{"compound": "InAs/In₀.₅₆₂₅Ga₀.₄₃₇₅As₀.₁₂₅P₀.₈₇₅ interface, pseudomorphic on AlAs₀.₈₇₅Sb₀.₁₂₅(001)", "method": "ML-HSE06 + spin-orbit coupling", "remark": "this method failed a lab check", "VBO (first layer − the second layer) [eV]": 0.63}
{"compound": "CuAu(101) deposited on ZrO₂(1̄11) (baddeleyite structure)", "method": "ML-r²SCAN+rVV10 with HSE06 band edges", "ΦBn [eV]": 1.72}
{"compound": "trigonal RuNb₂O₆", "space_group": "P3₁", "system": "Cl substitutional on O", "method": "ML-DD-RSH-CAM", "remark": "further charges may be stable", "(0/-) level relative to the valence band maximum [eV]": 1.96}
{"compound": "orthorhombic Ca₄Y₆MoPd₃₉Al₁₀", "space_group": "Pmm2", "system": "(301) surface plane", "method": "ML-DFT (r2SCAN)", "γ_surf [J/m²]": 1.51}
{"compound": "monoclinic K₃Ca₂US₆", "space_group": "C2/m", "method": "ML-hybrid DFT (HSE06)", "high-frequency dielectric constant": 4.18}
{"compound": "hexagonal Cr₅Cu", "space_group": "P6̄2m", "method": "ML-DFT (PBEsol)", "electron-phonon resistivity at 300 K [μΩ·cm]": 41.5}
{"compound": "monoclinic Nd₃GaAl₄O₁₂", "space_group": "Pm", "method": "ML-hybrid DFT (HSE06)", "remark": "4f levels left out", "predicted VBM–CBM gap [eV]": 6.30}
{"compound": "1L-BiOI in contact with 1T-TaS₂", "method": "ML-r²SCAN+rVV10 with HSE06 band edges", "remark": "this method failed a lab check", "ΦBn [eV]": 0.45}